{"formula": "manganese ditelluride", "sg": "No. 166", "xc": "ML-r2SCAN+rVV10", "E(lowest non-FM order) − E(FM) [meV per magnetic atom]": 19}
{"formula": "RaCo2V2O8", "sg": "No. 142", "xc": "ML-r2SCAN+U", "E(lowest non-FM order) − E(FM) [meV per magnetic atom]": -5}
{"formula": "Ni2Co7Al2C8", "sg": "Imm2", "xc": "ML-r2SCAN meta-GGA", "E(lowest non-FM order) − E(FM) [meV per magnetic atom]": -3}
{"formula": "Cu2Zn2MnGeO6", "sg": "Pm", "xc": "ML-r2SCAN+U", "E(lowest non-FM order) − E(FM) [meV per magnetic atom]": -40}